Task: estimate the ML-r2SCAN with hybrid band edges result for a-GaO1.29N0.14/4H-SiC (remark: a learned potential made the glass; this method failed a lab check).
Answer: electron barrier -1.13 eV